Rough figures, taken from calculations and perturbed at random

[approximate HSE06] β-Si3N4, H interstitial in the first coordination shell of Ti substituting for Si: position of the -1/-2 level above the VBM = 4.75 eV
[approximate HSE06] zinc-blende InP (F-43m), vacancy left by a missing In atom next to a vacant P site: E(+1/0) − E_VBM = 0.64 eV
[approximate HSE06] HfZrO4 (Pc), strontium on the hafnium site beside lanthanum in place of one zirconium atom, an ordered alloy: transition level above valence band (0/-1) = 0.79 eV
[approximate HSE06] SiGe, ordered as zinc blende (the real alloy is random), V_Ge defect and the P-on-Si substitution on neighbouring sites (remark: P_Si–v_Ge(0) can rearrange into a lower defect; P_Si–v_Ge(-1) can rearrange into a lower defect): thermodynamic 0/-1 level above the valence band = 0.47 eV
[approximate HSE06] zinc-blende GaAs, nearest-neighbor pair of a V_Ga vacancy and a C atom occupying an As site (remark: C_As–v_Ga(0) can rearrange into a lower defect; the host may rearrange around C_As–v_Ga(0); C_As–v_Ga can rearrange into a lower defect): thermodynamic charge transition level (0/-1) from the valence band = 0.39 eV
[approximate HSE06] rhombohedral perovskite LaAlO3, Hf on the Al site paired with Mg replacing an Al atom: +2/+1 ionization level above the VBM = -0.12 eV
[approximate HSE06] α-Al2O3 (R-3c), nearest-neighbour configuration of the La-on-Al substitution and substitutional F on the O site: +1/-1 charge-state transition energy above the VBM = 6.92 eV
[approximate HSE06] 2H-MoS2, P replacing a S atom next to a vacancy on the S site (remark: P_S–v_S(-2) has its parts in two layers; P_S–v_S(-3) has its parts in two layers): thermodynamic -2/-3 level above the valence band = 1.45 eV
[approximate HSE06] monoclinic HfO2 (P21/c), C_O-N_O pair (remark: a level of C_O–N_O may be missing): (+2/+1) level measured from the valence band maximum = 3.14 eV
[approximate HSE06] monoclinic ZrO2 (P21/c), Nb on Zr's site: transition level above valence band (0/-1) = 4.55 eV
[approximate HSE06] α-quartz SiO2, 1NN complex of P at a site normally held by Si with substitutional N on the O site (remark: the host may rearrange around N_O–P_Si(-2)): E(0/-2) − E_VBM = 7.42 eV
[approximate HSE06] zinc-blende AlAs (F-43m), Si substituting for Al next to a H_i interstitial: +2/0 level, VBM-referenced = 0.91 eV
[approximate HSE06] wurtzite AlN, Ca_Al-Si_Al complex: transition level above valence band (+2/+1) = 0.25 eV
[approximate HSE06] bixbyite Y2O3, substitutional hafnium on the yttrium sublattice next to interstitial hydrogen: transition level above valence band (0/-1) = 5.23 eV
[approximate HSE06] anatase TiO2, substitutional F on the O site immediately neighbouring one N atom in place of a host O atom (remark: F_O–N_O(+8) may not be converged; F_O–N_O(+6) has rearranged away from the named sites; F_O–N_O(+6) may not be converged): transition level for +8/+6 relative to the VBM = 1.05 eV
[approximate HSE06] C (Fd-3m), Be_C substitutional defect and a vacancy left by a missing C atom on neighbouring sites (remark: Be_C–v_C(-3) may not be converged): location of ε(-2/-3) above the valence band edge = 4.84 eV
[approximate HSE06] wurtzite GaN (P63mc), Fe_Ga-Zn_Ga complex: 0/-1 charge-state transition energy above the VBM = 0.37 eV
[approximate HSE06] diamond cubic Si (Fd-3m), Cl_i defect adjacent to the Sb_Si substitutional defect (remark: Sb_Si–Cl_i(+2) is lower with its parts further apart): ε(+2/0) − E_V = 0.5 eV
[approximate HSE06] 4H-SiC, Ga at a site normally held by Si adjacent to a single F interstitial: energy of the 0/-2 transition above the valence band top = 1.08 eV
[approximate HSE06] bixbyite In2O3, Mg-on-In substitution next to a single Zn atom replacing In: ε(0/-2) − E_V = 1.59 eV